Predictions of a model fitted to DFT for known or invented materials (not calculations)

ML-r²SCAN+rVV10 with HSE06 band edges run on BiOBr monolayer in contact with TaN (100) (remark: this method failed a lab check) finished: electron barrier = -0.81 eV
ML-r2SCAN run on O8P2Zn3 (space group P21/c), at 300 K finished: isotopically pure lattice thermal conductivity = 1.53 W/(m K)
ML-r2SCAN run on Ho3YO6 (space group P1) (remark: without LO-TO splitting) finished: top optical phonon = 598 cm-1
ML-r²SCAN+U run on cobalt nickel oxide CoNiO3 (space group C2/m), at 300 K finished: isotopically pure lattice thermal conductivity = 43 W/(m K)
ML-r2SCAN run on amorphous Co46Ta29Sc25 (remark: a learned potential made the glass) finished: formation energy = -0.01 eV/atom
ML-r²SCAN+rVV10 with HSE06 band edges run on CoAl (110) on KBr (001) (rock salt structure) finished: electron barrier = 2.65 eV
ML-r²SCAN+rVV10 run on zinc silicon oxynitride glass (Zn0.89Si0.11O0.402N0.472) (remark: a learned potential made the glass) finished: density = 5.09 g/cm³
ML-r2SCAN run on Fe0.73Nb0.14B0.13 glass (remark: a learned potential made the glass) finished: formation energy = 0.08 eV/atom
ML-r²SCAN+rVV10 run on Cl2H2Th (space group R-3m) finished: hole mass = 1.27 m_e
ML-r2SCAN run on lithium copper manganese fluoride LiCuMnF7 (space group P21/c) finished: shear modulus = 30.0 GPa
ML-r²SCAN with HSE06's shift run on Zr0.3La0.3Y0.25Hf0.15Ox glass (remark: a learned potential made the glass; this method failed a lab check) finished: predicted Tauc gap = 5.27 eV
ML-r2SCAN run on Ca4PS2Cl (space group P2/m) finished: hole mass = 0.94 m_e
ML-r²SCAN+rVV10 run on potassium aluminum selenide K4AlSe4 (space group P42/nmc), (210) slab finished: surface energy = 0.29 J/m2
ML-r2SCAN run on ordered Hf0.5Ti0.5Se2 (space group P-1) finished: mean linear thermal expansion at 300 K = 15.4 ppm/K
ML-r²SCAN+rVV10 with HSE06 band edges run on ThOTe (001)/Zn2SnO4 (001) [spinel (100)] interface finished: valence offset (film less substrate) = 1.04 eV
ML-r²SCAN with HSE06 band edges run on Cs2HfO12Te3 (space group R-3m), Cs monovacancy (V_Cs), in the growth that favours it most (remark: further charges may be stable) finished: formation energy with Fermi level in mid gap = 1.72 eV
ML-r2SCAN run on diamond (110) with a NbB2 overlayer finished: interface energy = 4.19 J/m²
ML-r2SCAN run on intermetallic NbAgZnIn (space group F-43m) finished: energy of formation = 0.07 eV/atom
ML-r2SCAN run on C8H10ClN3O (space group P-1), (110) surface, from the bulk band edges finished: ionization energy = 5.97 eV
ML-r²SCANh run on Ca2Na2Nb2O11Te (space group P-1) finished: electronic permittivity = 3.42
ML-r²SCAN+rVV10 run on MoSi2N4 monolayer in contact with Ag (111) finished: unrelaxed work of separation = 0.45 J/m²
ML-r²SCAN+rVV10 run on ClGaTe (space group Pnma) finished: predicted band gap = 2.53 eV
ML-r²SCAN and r²SCAN+rVV10 run on ordered Mg0.2Zn0.8Se (space group I-4) finished: electronic permittivity = 5.88
ML-r²SCAN+rVV10 run on Lu2HgSiO6 (space group P21/c) finished: bulk modulus = 168 GPa
ML-r²SCAN+rVV10 run on amorphous Si33La25Hf22W20 oxynitride with 6% N (remark: a learned potential made the glass) finished: density = 5.79 g/cm³
ML-r²SCAN+rVV10 run on Ga2SeTe2 (space group Cc), at 300 K finished: isotopically pure lattice thermal conductivity = 3.15 W/(m K)
ML-r2SCAN run on (12-32)-oriented As3Au2Nd2PtSm surface (space group R-3m) finished: work function = 3.83 eV
ML-r²SCAN+rVV10 run on Ga0.73Hf0.21Sn0.06Ox glass (remark: a learned potential made the glass) finished: density = 6.35 g/cm³
ML-r2SCAN run on Sr (space group P63/mmc), dilute Al impurity finished: heat of solution from its element = 0.10 eV
ML-r2SCAN run on ZnO (0001) with a Sb overlayer finished: interface energy = 0.91 J/m²
ML-HSE06 run on amorphous As25Ge11Se64 (remark: a learned potential made the glass) finished: predicted gap without tail states = 2.32 eV
ML-r²SCAN+rVV10 with HSE06 band edges run on film of TaN (10-11) [P-62m] on SnO2 (100) (remark: this method failed a lab check) finished: electron barrier = -0.49 eV